# Neural-network predictions (not calculations)

ML-r2SCAN gives HoO3Y (space group Pnma, no. 62) an effective mass of a hole (m*h) of 1.6 m_e.
ML-r2SCAN gives Ga3O6Y (space group P2/c, no. 13) a G-modulus of 65 GPa.
ML-HSE06 gives AgAsCl11RbTe (space group Pmmn, no. 59) an estimated electronic band gap of 2.4 eV.
ML-r2SCAN gives AuGa2Ni (space group P4/mmm, no. 123) an E_f of -0.2 eV per atom.
ML-r2SCAN+rVV10 with HSE06 band edges gives P63mc CdSe(0001)A on I4/mmm Tb2O2Te(102), fit 2 (remark: 4f levels left out) a valence band step from the substrate to the film of -0.8 eV.
ML-r2SCAN predicts that Au3HIn3P4Sc7Si4 (space group P-6m2, no. 187) has a plasma energy ħω_p of 2.5 eV.
ML-r2SCAN with HSE06 band edges gives the Te(i) defect in GaGe2SbTe6 (space group P1, no. 1) (remark: further charges may be stable) a (1+/0) thermodynamic transition level above the valence band edge of 0.4 eV.
ML-r2SCAN with HSE06 band edges predicts that Nb-site vanadium in foordite (Nb2O6Sn) (remark: further charges may be stable) has a (1+/0) thermodynamic transition level above the valence band edge of 0.5 eV.